hexagonal Zr₃Ti₃Sn₂Si (#189) / ML-r2SCAN / V/N: 19.7 Å³/atom
orthorhombic ScRhIrS (#47) / ML-r2SCAN / V/N: 15.4 Å³/atom